Within ML-r2SCAN, Zr$_{3}$Ti$_{9}$Ge$_{6}$As$_{4}$P$_{2}$ [C2/c] is found to have an E-modulus of 198 GPa.
LiCuAl4P6O16 [R-3m] was studied in ML-r2SCAN, where its E-modulus equals 118 GPa.